RaGeSeS (space group No. 160) was studied in ML-r2SCAN+rVV10, where its CBM effective mass equals 0.38 m_e.